Q: What does ML-HSE06 give for Li4PbRuO6 in C2?
A: The estimated smallest direct band-gap energy Eg,dir is 1.70 eV.

Task: estimate the ML-HSE06 result for B17H20Br2O in P2_1.
Answer: estimated smallest direct band-gap energy Eg,dir 5.00 eV

Task: estimate the ML-HSE06 result for Na2Fe(CO4)2 in P-3.
Answer: estimated smallest direct band-gap energy Eg,dir 1.28 eV

Q: What does ML-r2SCAN+rVV10 give for CsCuSiTe2S in C222_1?
A: The estimated smallest direct band-gap energy Eg,dir is 1.77 eV.

Task: estimate the ML-HSE06 result for ScSnTaO6 in P42nm.
Answer: estimated smallest direct band-gap energy Eg,dir 4.33 eV

Q: What does ML-HSE06 give for ScBr2 in P2_1/c?
A: The estimated smallest direct band-gap energy Eg,dir is 1.39 eV.

Task: estimate the ML-HSE06 result for Mo3Cr2O15 in Cc.
Answer: estimated smallest direct band-gap energy Eg,dir 2.91 eV

Q: What does ML-r2SCAN+U give for Fe2NiIrO6 in Pna2_1?
A: The estimated smallest direct band-gap energy Eg,dir is 0.46 eV.